A fitted model's guesses (not calculations).

ferroelectric orthorhombic HfO2(100) on top of chalcopyrite CuBS2(101)
functional: ML-r²SCAN+rVV10
remark: this method failed a lab check
W_sep: 0.93 J/m2